Surrogate-model predictions

Calculations on YI$_{3}$(0001) (R$\bar{3}$) grown on RbNdO$_{2}$(0001) (R$\bar{3}$m) with ML-predicted r2SCAN+rVV10 yield an interface separation energy of 0.24 J/m2.

Calculations on Bi$_{2}$GeO$_{5}$(100) (Cmc2$_{1}$) grown on La$_{2}$Si$_{2}$O$_{7}$(011) (P2$_{1}$/c) with ML-predicted r2SCAN+rVV10 yield an interface separation energy of 0.85 J/m2.

Calculations on ScAlN$_{2}$(100) (Pmc2$_{1}$) [wurtzite (11-20)] grown on InGaSb$_{2}$(100) (P$\bar{4}$m2) [zincblende (110)] with ML-predicted r2SCAN+rVV10 yield an interface separation energy of 0.73 J/m2.

With ML-predicted r2SCAN+rVV10, we obtain for Nb$_{2}$GaC(0001) (P6$_{3}$/mmc) grown on TiIr$_{3}$(110) (Pm$\bar{3}$m) an interface separation energy of 6.21 J/m2.

With ML-predicted r2SCAN+rVV10, we obtain for MgPd(100) (Pm$\bar{3}$m) grown on ScRh$_{3}$(111) (Pm$\bar{3}$m) an interface separation energy of 3.18 J/m2.

Calculations on V(110) on top of andalusite-structured Al$_{2}$SiO$_{5}$(001) with ML-predicted r2SCAN+rVV10 (remark: this method failed a lab check: a work of adhesion's change between two substrates) yield a work of interfacial separation per unit area of 1.83 J/m2.

Calculations on La$_{2}$O$_{2}$S(01$\bar{1}$1) (P$\bar{3}$m1) grown on BaMg$_{2}$Bi$_{2}$(10$\bar{1}$1) (P$\bar{3}$m1) with ML-predicted r2SCAN+rVV10 yield an interface separation energy of 0.68 J/m2.

Calculations on AgScO$_{2}$(01$\bar{1}$2) (R$\bar{3}$m) grown on MgCN$_{2}$(01$\bar{1}$2) (R$\bar{3}$m) with ML-predicted r2SCAN+rVV10 yield an interface separation energy of 0.95 J/m2.

With ML-predicted r2SCAN+rVV10, we obtain for Pd(001) on SiO2(001) (α-cristobalite structure) (remark: this method failed a lab check: a work of adhesion's change between two substrates) a work of interfacial separation per unit area of 1.7 J/m2.

With ML-predicted r2SCAN+rVV10, we obtain for NiAl(110) on top of wurtzite-structured ZnO(11$\bar{2}$0) (remark: this method failed a lab check: a work of adhesion's change between two substrates) a work of interfacial separation per unit area of 1.52 J/m2.

Calculations on TaS$_{2}$(0001) (P6$_{3}$/mmc) grown on LaCu$_{2}$(10$\bar{1}$1) (P6/mmm) with ML-predicted r2SCAN+rVV10 yield an interface separation energy of 2.13 J/m2.

Calculations on MoGe$_{2}$(101) (Pnma) grown on TiNiSn(110) (F$\bar{4}$3m) with ML-predicted r2SCAN+rVV10 (remark: this method failed a lab check: work of separation) yield an interface separation energy of 2.84 J/m2.

Calculations on cubic Mo₃Ge(100)/cubic Rb₂PtCl₆(100) with ML-predicted r2SCAN+rVV10 (remark: this method failed a lab check: work of separation) yield an interface separation energy of 0.74 J/m2.

Calculations on CoSi$_{2}$(110) (Fm$\bar{3}$m) grown on NdHg(110) (Pm$\bar{3}$m) with ML-predicted r2SCAN+rVV10 yield an interface separation energy of 2.81 J/m2.

Calculations on VB$_{2}$(10$\bar{1}$2) (P6/mmm) grown on TaB(001) (Cmcm) with ML-predicted r2SCAN+rVV10 yield an interface separation energy of 4.68 J/m2.

With ML-predicted r2SCAN+rVV10, we obtain for LuMg(111) (Pm$\bar{3}$m) grown on Os(0001) (P6$_{3}$/mmc) an interface separation energy of 3.61 J/m2.

With ML-predicted r2SCAN+rVV10, we obtain for TbHg(110) (Pm$\bar{3}$m) grown on LaAlO$_{3}$(11$\bar{2}$0) (R$\bar{3}$c) (remark: this method failed a lab check: work of separation) an interface separation energy of 1.94 J/m2.

With ML-predicted r2SCAN+rVV10, we obtain for TbHg(111) (Pm$\bar{3}$m) grown on BaAu$_{2}$P$_{4}$(001) (Fddd) (remark: this method failed a lab check: work of separation) an interface separation energy of 2.39 J/m2.

Calculations on Pbcn W2C(101) on R-3m La2GeI2(0001) with ML-predicted r2SCAN+rVV10 (remark: this method failed a lab check: work of separation) yield an interface separation energy of 0.78 J/m2.

With ML-predicted r2SCAN+rVV10, we obtain for F-43m AlAs(110) on Fd-3m ZnFe2O4(100) an interface separation energy of 2.63 J/m2.

With ML-predicted r2SCAN+rVV10, we obtain for Fm-3m Ag(110) on F-43m LiZnN(110) (remark: this method failed a lab check: work of separation) an interface separation energy of 1.38 J/m2.

Calculations on TiCoSb(110) (F$\bar{4}$3m) grown on TiO$_{2}$(110) (P4$_{2}$/mnm) with ML-predicted r2SCAN+rVV10 yield an interface separation energy of 1.22 J/m2.

Calculations on Mo$_{2}$N(100) (I4$_{1}$/amd) grown on Sc$_{2}$C(0001) (P$\bar{3}$m1) with ML-predicted r2SCAN+rVV10 yield an interface separation energy of 3.59 J/m2.

With ML-predicted r2SCAN+rVV10, we obtain for V(110) on top of rock salt-structured TaC(001) (remark: this method has passed no lab check, and failed one on pairs that react) a work of interfacial separation per unit area of 4.32 J/m2.